## CuLiRb₂SeS (Pmm2, no. 25), S vacancy defect
ML-DD-RSH-CAM results
remark: further charges may be stable
E(0/-) - E_VBM: 3.28 eV

## Sr₄P₂O (I4/mmm, no. 139), C incorporated on the P sublattice
ML-r2SCAN+rVV10 with HSE06 band edges results
remark: further charges may be stable
E(0/-) - E_VBM: 1.20 eV

## AlCaSiO₄F (C2/c, no. 15), In incorporated on the Si sublattice
ML-r2SCAN with HSE06 band edges results
remark: further charges may be stable
E(0/-) - E_VBM: 1.67 eV

## Sr4Ta2O9 (P63/m), Ti on Ta's site
ML-r2SCAN with HSE06 band edges results
remark: further charges may be stable
E(0/-) - E_VBM: 1.54 eV

## barium magnesium titanium nitride BaMg₃TiN₄ (Cm, no. 8), K incorporated on the Ba sublattice
ML-DD-RSH-CAM results
remark: further charges may be stable
E(0/-) - E_VBM: 0.85 eV

## In₂SiSeS₂ (C2/m, no. 12), Eu incorporated on the In sublattice
ML-HSE06 results
remark: further charges may be stable
E(0/-) - E_VBM: 1.08 eV

## ZnCu₂GeSe₂S₂ (Pmn2₁, no. 31), Sb incorporated on the Ge sublattice
ML-r2SCAN with HSE06 band edges results
remark: further charges may be stable
E(0/-) - E_VBM: 1.03 eV

## CaGe4O9 (C2), Cl on O's site
ML-HSE06 results
remark: further charges may be stable
E(0/-) - E_VBM: 4.31 eV

## SiO₂ (Pbcn, no. 60), Pd incorporated on the O sublattice
ML-HSE06 results
remark: further charges may be stable
E(0/-) - E_VBM: 5.19 eV

## NaCrP2S6 (P21/c), Na vacancy
ML-HSE06 results
remark: further charges may be stable
E(0/-) - E_VBM: 0.38 eV

## ZnGe2P2 (P1), Zn vacancy
ML-HSE06 results
remark: further charges may be stable
E(0/-) - E_VBM: 0.11 eV

## Ca₂Sr₃Si₂N₆ (C2/c, no. 15), Sr-on-Ca antisite
ML-DD-RSH-CAM results
remark: further charges may be stable
E(0/-) - E_VBM: 3.37 eV

## strontium tin oxide Sr₄Sn₃O₁₀ (I4/mmm, no. 139), C incorporated on the O sublattice
ML-r2SCAN with HSE06 band edges results
remark: further charges may be stable
E(0/-) - E_VBM: 2.83 eV

## rubidium iron telluride RbFe₂Te₃ (Cmcm, no. 63), N incorporated on the Te sublattice
ML-r2SCAN with HSE06 band edges results
remark: further charges may be stable
E(0/-) - E_VBM: 0.47 eV

## GaAlP2 (R3m), Ge on P's site
ML-HSE06 results
remark: further charges may be stable
E(0/-) - E_VBM: 0.55 eV

## magnesium gold fluoride MgAu₂F₈ (C2/m, no. 12), O incorporated on the F sublattice
ML-HSE06 results
remark: further charges may be stable
E(0/-) - E_VBM: 3.43 eV

## BaNiO2 (Cmcm), Cl on O's site
ML-HSE06 results
remark: further charges may be stable
E(0/-) - E_VBM: 2.09 eV

## URbBS₄ (P2₁/m, no. 11), N incorporated on the S sublattice
ML-HSE06 results
remark: further charges may be stable
E(0/-) - E_VBM: 0.93 eV

## calcium bismuth selenide Ca₂Bi₂Se₅ (P3̄m1, no. 164), Fe incorporated on the Ca sublattice
ML-DD-RSH-CAM results
remark: further charges may be stable
E(0/-) - E_VBM: 1.42 eV

## GeTi3O8 (P3221), interstitial O
ML-r2SCAN with HSE06 band edges results
remark: further charges may be stable
E(0/-) - E_VBM: 2.97 eV

## Ba3MgNb2O9 (P-3m1), N on O's site
ML-DD-RSH-CAM results
remark: further charges may be stable
E(0/-) - E_VBM: 2.65 eV

## Ag2SnSe2S (Cmc21), P on Se's site
ML-r2SCAN+rVV10 with HSE06 band edges results
remark: further charges may be stable
E(0/-) - E_VBM: 0.57 eV

## CsNa2Tl3VCr3S10 (I-42m), Li on V's site
ML-HSE06 results
remark: further charges may be stable
E(0/-) - E_VBM: 0.56 eV

## As2SeS2 (P21/c), Cl on Se's site
ML-r2SCAN+rVV10 with HSE06 band edges results
remark: further charges may be stable
E(0/-) - E_VBM: 1.49 eV